Crystal, Symmetry, Functional, Remark, Result
"Ge–As–S glass (30 at.% Ge, 8 at.% As and 62 at.% S)", -, ML-r2SCAN+rVV10, a learned potential made the glass, energy of formation from the elements -0.24 eV atom⁻¹
Ca2B5C7, Pmm2, ML-DFT-r2SCAN, -, bulk modulus 145 GPa
FeBaCsTe2, Imm2, ML-r2SCAN+rVV10, -, electron band mass 2.70 m₀
"Fe–W–Ti–N glass (29 at.% Fe, 17 at.% W, 13 at.% Ti and 41 at.% N)", -, ML-DFT-r2SCAN, a learned potential made the glass, density 8.83 g/cc